A fitted model's guesses for materials that may not exist:

Task: estimate the ML-r2SCAN meta-GGA result for the Os3Ta/SiO2 interface (remark: a learned potential made the glass; this method failed a lab check).
Answer: effective work function 4.35 eV

Task: estimate the ML-r2SCAN with HSE06 band edges result for diamond(111) covered by Re2P (remark: this method failed a lab check).
Answer: n-type Schottky barrier height 4.37 eV

Task: estimate the ML-r2SCAN+rVV10 result for the Mo1 O16 Zr7 (-111) surface (P1).
Answer: ionization potential (IP) 5.07 eV

Task: estimate the ML-HSE06 on a learned potential's paths result for Mg diffusion via vacancies in Mg9 O24 Pd2 V6 (R3m) (ion charge: 3, path: the easiest).
Answer: barrier height for migration 1.08 eV

Q: What does ML-HSE06 + spin-orbit coupling give for Al0.9375Ga0.0625As0.375Sb0.625/AlSb (substrate: InAs0.375Sb0.625(001)) (remark: this method failed a lab check)?
A: The conduction band lineup (AlSb measured from Al0.9375Ga0.0625As0.375Sb0.625) is 0.35 eV.

Task: estimate the ML-r2SCAN meta-GGA result for La6 Mg1 Y5 (Immm).
Answer: modulus of rigidity (G) 19.1 GPa

Task: estimate the ML-r2SCAN+rVV10 result for a-Ge15As26Se51S8 (remark: a learned potential made the glass).
Answer: Young's modulus E 15.6 GPa

Q: What does ML-r2SCAN+rVV10 with HSE06 band edges give for SiO2(100) [P41212] on La2SiO5(100)?
A: The valence band lineup (SiO2 measured from La2SiO5) is -1.04 eV.

Q: What does ML-HSE06 hybrid DFT give for O at the N position in MgCN2 (magnesium cyanamide) (P63/mmc) (remark: further charges may be stable)?
A: The acceptor ionization energy (0/−) is 3.33 eV.

Task: estimate the ML-r2SCAN meta-GGA result for Ba2 Ca1 Sr3 (C2/c).
Answer: modulus of rigidity (G) 6.0 GPa

Q: What does ML-r2SCAN meta-GGA give for Mg2Er on β-Ga2O3(100)?
A: The interface energy is -5.80 J/m^2.

Q: What does ML-HSE06 + spin-orbit coupling give for In0.375Ga0.625As0.875Sb0.125/AlAs (substrate: InP(001)) (remark: this method failed a lab check)?
A: The conduction band lineup (AlAs measured from In0.375Ga0.625As0.875Sb0.125) is 0.57 eV.

Q: What does ML-r2SCAN with HSE06 band edges give for Mn at the Mg position in Be1 Ca2 Cl4 Mg1 O14 (P3) (optimal growth conditions for forming the defect) (remark: further charges may be stable)?
A: The midgap formation energy is 0.16 eV.

Q: What does ML-r2SCAN meta-GGA give for the OsPt/Al2O3 interface (remark: a learned potential made the glass; this method failed a lab check)?
A: The effective work function is 5.09 eV.

Task: estimate the ML-r2SCAN with HSE06 band edges result for P on S's site in CuCdGaS3 (Cm) (in the growth that favours it most) (remark: further charges may be stable).
Answer: midgap formation energy 0.59 eV

Task: estimate the ML-r2SCAN+rVV10 result for a-Si48As11Sb9Te32 (remark: a learned potential made the glass).
Answer: ΔE_form 0.08 eV per atom